# Output of a DFT surrogate for known or invented materials (not simulated directly)

When CaAg2GeS4 (I222) is calculated with ML-r2SCAN, the maximum thickness-shear electromechanical coupling coefficient k² is 19.3 %.
We ran ML-r2SCAN+U and HSE06 on Ca₂Ru₃O₈ (No. 186) and found that its maximum thickness-shear electromechanical coupling coefficient k² is 3.6 %.
We ran ML-r2SCAN+U and HSE06 on SrScMnSnO₆ (No. 1) and found that its maximum thickness-shear electromechanical coupling coefficient k² is 2.3 %.
When Sr₁₂Ni₅AsPO₂₂ (No. 44) is calculated with ML-r2SCAN+U and HSE06, the maximum thickness-shear electromechanical coupling coefficient k² is 2.5 %.
When Y₈TcSi₇O₂₈ (No. 8) is calculated with ML-r2SCAN and HSE06, the maximum thickness-shear electromechanical coupling coefficient k² is 2.3 %.
When NH₄Ta(NH₃)O(PO₄) (No. 4) is calculated with ML-r2SCAN+U+rVV10 and HSE06, the maximum thickness-shear electromechanical coupling coefficient k² is 2.3 %.
We ran ML-r2SCAN on Ca₂MgO₃ (No. 36) and found that its maximum thickness-shear electromechanical coupling coefficient k² is 29.0 %.
When Sr₂GeSe₂S₂ (No. 40) is calculated with ML-r2SCAN+rVV10 and r2SCAN, the maximum thickness-shear electromechanical coupling coefficient k² is 9.5 %.